RbLuSe₂(101̄4) (R3̄m) with a GaAsO₄(011̄2) (P3₁21) overlayer / ML-r²SCAN+rVV10 (remark: this method failed a lab check) / ideal work of separation: 0.92 J/m2
CuInS₂(103) (I4̄2d) with a KNiF₃(100) (Pm3̄m) overlayer / ML-r²SCAN+rVV10 (remark: this method failed a lab check) / ideal work of separation: 0.74 J/m2
ZrS₂(0001) (P3̄m1) with a Hf₅Si₃(101̄1) (P6₃/mcm) overlayer / ML-r²SCAN+rVV10 (remark: this method failed a lab check) / ideal work of separation: 1.93 J/m2
Ca₂Al₂O₅(010) (Ima2) with a Sr₃BiN(110) (Pm3̄m) overlayer / ML-r²SCAN+rVV10 (remark: this method failed a lab check) / ideal work of separation: 1.12 J/m2
AgGaSe₂(101) (I4̄2d) with a BaTiO₃(110) (P4mm) overlayer / ML-r²SCAN+rVV10 (remark: this method failed a lab check) / ideal work of separation: 0.74 J/m2
PbO(100) (Pbcm) with a Cu₃Sn(100) (Pmmn) overlayer / ML-r²SCAN+rVV10 (remark: this method failed a lab check) / ideal work of separation: 0.45 J/m2
Bi₂O₂S(021) (Pnnm) with a ZnSe(110) (F4̄3m) overlayer / ML-r²SCAN+rVV10 (remark: this method failed a lab check) / ideal work of separation: 0.50 J/m2
In₂O₃(100) (Ia3̄) with an Ar(110) (Fm3̄m) overlayer / ML-r²SCAN+rVV10 (remark: this method failed a lab check) / ideal work of separation: 0.23 J/m2
P3m1 CuScS2(11-20) on R-3m CuRhO2(01-12) / ML-r²SCAN+rVV10 (remark: this method failed a lab check) / ideal work of separation: 1.30 J/m2
BaF₂(111) (Fm3̄m) with a PtCoO₂(0001) (R3̄m) overlayer / ML-r²SCAN+rVV10 (remark: this method failed a lab check) / ideal work of separation: 1.19 J/m2
GdAlO₃(100) (Pnma) with an Al(110) (Fm3̄m) overlayer / ML-r²SCAN+rVV10 (remark: this method failed a lab check) / ideal work of separation: 1.46 J/m2
Cu₂O(111) (Pn3̄m) with a GaF₃(0001) (R3̄c) overlayer / ML-r²SCAN+rVV10 (remark: this method failed a lab check) / ideal work of separation: 1.30 J/m2
Im-3m Mo(110) on P4/mmm TaRu(110) / ML-r²SCAN+rVV10 (remark: this method failed a lab check) / ideal work of separation: 5.64 J/m2
YN(100) (Fm3̄m) with a LaCu₂(101̄1) (P6/mmm) overlayer / ML-r²SCAN+rVV10 (remark: this method failed a lab check) / ideal work of separation: 1.46 J/m2
Fm-3m NdTe(100) on R-3 Te4O9(0001) / ML-r²SCAN+rVV10 (remark: this method failed a lab check) / ideal work of separation: 1.83 J/m2
Fm-3m CaTe(100) on Pm-3m ScPt3(111) / ML-r²SCAN+rVV10 (remark: this method failed a lab check) / ideal work of separation: 1.58 J/m2